Machine-learning estimates, not calculations

Within ML-r2SCAN+rVV10, a Pa-3 RuTe2(110)/Cmcm NaAlF4(010) junction is found to have a work of separation W_sep of 0.21 J/m².